Estimates for ideal, clean interfaces

Compound & Method & Remark & Work of separation [J/m²] \\
\hline
PtSn(10-10) (P63/mmc)/YGe(010) (Cmcm) stack & ML-estimated r2SCAN+rVV10 & - & 2.1 \\
NdHg(110) (Pm-3m)/platinum diselenide (0001) (P-3m1) stack & ML-estimated r2SCAN+rVV10 & - & 1.52 \\
TbHg(111) (Pm-3m)/ScPtSb(110) (F-43m) stack & ML-estimated r2SCAN+rVV10 & this method failed a lab check: work of separation & 2.11 \\
YPt3(110) (Pm-3m)/nickel(100) (Fm-3m) stack & ML-estimated r2SCAN+rVV10 & - & 4.03 \\